Estimates, from a fitted model

For each compound: ML-estimated modulus of compression [GPa]; ML-estimated shear modulus [GPa]; ML-estimated average atomic volume [Å³]; ML-estimated highest optical mode frequency [cm-1]; ML-estimated Debye temperature Θ_D [kelvins]
EuHoO3: 150 70 14.24 580 386
Ir0.6Rh0.4: 317 195 13.95 219 442
As2BaK2O6: 39.0 20.0 17.42 839 281
GePd3: 176 55 14.40 231 297
Mg2Ga4CuTeSe8: 49.2 21.4 24.9 304 238
La2CuO0.32S3.68: 73 35.5 21.4 404 292
Y0.992La0.008As0.99P0.01O4: 142 60 13.00 890 488
LiS2: 34.6 21.5 17.83 523 381
SmFe2B2 (Fddd, orthorhombic): 131 80 12.52 664 464
KCdNi2F7: 73 32.9 13.19 559 370
Ca2La3Co5SiO16: 153 74 11.02 803 466
Ca0.97Sr0.03CO3 (Pnma): 69 34.3 11.80 1542 495
Y5Cl8: 31.3 16.0 26.7 306 250
CaCo2 (P6_3/mmc, hexagonal): 91 35.3 16.06 270 315
VBGa: 172 119 11.39 730 598
Zn2O: 79 25.4 14.00 467 291
Mn2MoO6: 138 61 11.01 864 491
HoCoAl5: 99 76 17.11 371 512
KLaCr4Se8: 63 29.9 22.4 292 248
Ir3C: 353 155 12.33 525 343
Hf3FeSeO10: 138 58 12.81 895 387
Cs6P (R-3m, rhombohedral): 3.28 1.24 84.5 178 54.3
CeNiP: 101 51 18.38 307 322
CaTeBr4: 17.3 7.9 33.4 226 142